Machine-learning estimates, not calculations

{"compound": "cubic HoTl(100) covered by orthorhombic HfSi(110)", "method": "ML-r²SCAN+rVV10", "work per unit area to separate the interface into two free surfaces [J m⁻²]": 2.8}